Values estimated by a neural network for known or invented materials (not simulated directly)

With ML-DFT-r2SCAN, we obtain for tetragonal Rb2K2SBr2 (I4/mmm, No. 139) a r2SCAN gap without the coupling of 2.2 eV.